Estimates, from a fitted model

Columns: ML-estimated band gap [electronvolts]; ML-estimated mean atomic volume [Å³]; ML-estimated static dielectric constant ε_s; ML-estimated formation energy [eV/atom]; ML-estimated Debye temperature Θ_D [K]
NaSiHO3 | 6.8 11.43 5.7 -2.43 494
NaSiB6 | 2.2 10.15 10.3 -0.18 954
WSe0.43O1.57 | 1.3 13.12 15.1 -1.71 331
HfTeH2O6 | 3.9 10.53 14.8 -1.91 451
K2MnSiO4 | 4.2 15.38 7.8 -2.54 397
Cd0.26Sr0.74O | 3.5 15.89 14.8 -2.61 396
Sr0.94La0.06SnO3 | 4.5 13.26 18.0 -2.63 501
La4MnS5.97Te0.03O | 2.3 22.2 21.1 -2.46 259
CeFO | 3.1 15.42 13.4 -4.15 381
Sc12GeS20 | 2.0 20.8 17.4 -2.02 398
NaGaS2 | 3.6 22.3 9.0 -1.18 265
Ir7ZrSe16 | 0.73 19.46 19.9 -0.53 244
CsYGeS4 | 3.3 27.4 10.2 -1.51 211
As6Ca2Si2Sr3 | 1.2 26.1 16.0 -1.00 273
Li2S0.3O0.7 | 5.1 10.42 8.3 -1.88 749
SmGaO3 | 4.9 11.34 19.6 -3.09 513
Tb2WI2O11 | 3.5 14.06 15.0 -2.07 295
Mg0.15Ga1.85O3 | 5.1 10.50 11.4 -2.32 560
Na3Sm3Co2Si3Se14 | 1.6 24.3 12.9 -1.18 217
CsZn4Ga5Te12 | 1.7 31.1 10.9 -0.56 184
Sn2Pb3Fe6O9F10 | 2.1 12.90 21.7 -2.09 343
Cs3GdP2S8 | 3.4 29.7 8.9 -1.33 179
Be3P1.9As0.1 [P42/nmc] | 1.6 12.88 11.2 -0.49 721
RbSbO2 | 3.0 21.0 8.8 -1.65 201